Learned estimates of DFT results for possibly hypothetical materials:

When the (102) surface of TiRh3Al2 [P4/nmm] is calculated with ML-r2SCAN, the work function is 4.55 eV.